ML-HSE06 predicts that VInF$_4$ [R3, No. 146] has an estimated bandgap energy of 2.5 eV.
ML-HSE06 predicts that Lu$_2$LiRbO$_4$ [P6$_3$/mmc, No. 194] has an estimated bandgap energy of 5.2 eV.
ML-DD-r2SCANH with spin-orbit coupling predicts that ZnNa$_2$GeSe$_4$ [I$\bar{4}$2m, No. 121] has an estimated bandgap energy of 2.6 eV.
ML-HSE06 gives RbLiMgO2 [C2/m] an estimated bandgap energy of 4.8 eV.
an ML model of an optimally tuned hybrid with spin-orbit coupling gives NaAgN$_2$O$_4$ [Fdd2, No. 43] an estimated bandgap energy of 5.5 eV.
ML-HSE06 gives Cu3ZnO4 [P42/mmc] an estimated bandgap energy of 2.7 eV.
ML-HSE06 gives NaCuMnSe2 [P3m1] an estimated bandgap energy of 1.9 eV.
ML-G0W0 with spin-orbit coupling predicts that VRb$_2$Te$_3$ [P$\bar{1}$, No. 2] has an estimated bandgap energy of 1.7 eV.
ML-HSE06 predicts that Pt$_2$Ti$_6$Ni [P$\bar{1}$, No. 2] has an estimated bandgap energy of 0.0 eV.
ML-HSE06 gives TaCsSi$_2$Se$_5$Te$_2$ [C2, No. 5] an estimated bandgap energy of 1.6 eV.
ML-HSE06 predicts that HgNa$_2$K$_2$As$_2$ [Pbam, No. 55] has an estimated bandgap energy of 1.3 eV.
ML-HSE06 gives Mo$_6$ZrO$_{20}$ [P$\bar{1}$, No. 2] an estimated bandgap energy of 3.2 eV.
ML-HSE06 predicts that MoGa$_2$O$_6$ [P$\bar{3}$1m, No. 162] has an estimated bandgap energy of 2.7 eV.
ML-HSE06 gives Nb$_3$FeSe$_6$ [P6$_3$22, No. 182] an estimated bandgap energy of 0.0 eV.
ML-HSE06 predicts that Sn$_3$Nb$_{12}$Se$_8$S$_{16}$ [P2/m, No. 10] has an estimated bandgap energy of 0.0 eV.
ML-HSE06 gives AgY$_4$Li$_3$Te$_2$S$_6$ [R$\bar{3}$m, No. 166] an estimated bandgap energy of 2.2 eV.